Estimates for ideal, clean interfaces

{"formula": "Bi2S3(100) [Pnma] covered by ZrPtGe(100) [Pnma]", "xc": "surrogate r2SCAN+rVV10", "remark": "this method failed a lab check: work of separation", "work of separation [J/m²]": 2.62}
{"formula": "Ama2 Sr2GeSe4(100) on F-43m BN(110)", "xc": "surrogate r2SCAN+rVV10", "work of separation [J/m²]": 0.4}
{"formula": "OsSb2(010) [Pnnm] covered by CuAu(110) [P4/mmm]", "xc": "surrogate r2SCAN+rVV10", "remark": "this method failed a lab check: work of separation", "work of separation [J/m²]": 1.71}
{"formula": "SrN2O6(110) [Pa-3] covered by ZnGeP2(110) [I-42d]", "xc": "surrogate r2SCAN+rVV10", "work of separation [J/m²]": 0.31}
{"formula": "I41/amd GdVO4(100) on R-3m KLaO2(0001)", "xc": "surrogate r2SCAN+rVV10", "work of separation [J/m²]": 0.58}
{"formula": "Cs2PtCl6(100) [Fm-3m] covered by Nb5B6(010) [Cmmm]", "xc": "surrogate r2SCAN+rVV10", "remark": "this method failed a lab check: work of separation", "work of separation [J/m²]": 0.59}
{"formula": "Po(100) [Pm-3m] covered by CaTi2O4(010) [Cmcm]", "xc": "surrogate r2SCAN+rVV10", "work of separation [J/m²]": 1.4}
{"formula": "GeSe(100) [Pnma] covered by Ti4O5(101) [I4/m]", "xc": "surrogate r2SCAN+rVV10", "remark": "this method failed a lab check: work of separation", "work of separation [J/m²]": 2.07}
{"formula": "NaI(100) [Fm-3m] covered by WS2(0001) [P6_3/mmc]", "xc": "surrogate r2SCAN+rVV10", "work of separation [J/m²]": 0.22}
{"formula": "AlSb(100) [F-43m] covered by Pd3S(001) [Cmcm]", "xc": "surrogate r2SCAN+rVV10", "remark": "this method failed a lab check: work of separation", "work of separation [J/m²]": 2.47}
{"formula": "P-31m Ta2N(0001) on Pm-3m YbIn(100)", "xc": "surrogate r2SCAN+rVV10", "work of separation [J/m²]": 3.3}
{"formula": "Ta2B(001) [I4/mcm] covered by Ti3AlC(100) [Pm-3m]", "xc": "surrogate r2SCAN+rVV10", "work of separation [J/m²]": 4.94}
{"formula": "I4/mcm CoSn2(110) on R-3m Ti5Al2C3(0001)", "xc": "surrogate r2SCAN+rVV10", "work of separation [J/m²]": 3.49}
{"formula": "Fm-3m Cu(111) on P4/mmm NbRu(111)", "xc": "surrogate r2SCAN+rVV10", "work of separation [J/m²]": 3.81}
{"formula": "ScPO4(110) [I4_1/amd] covered by Co(10-10) [P6_3/mmc]", "xc": "surrogate r2SCAN+rVV10", "remark": "this method failed a lab check: work of separation", "work of separation [J/m²]": 0.69}
{"formula": "Fm-3m Pd(100) on Pm-3m NbO(110)", "xc": "surrogate r2SCAN+rVV10", "work of separation [J/m²]": 2.88}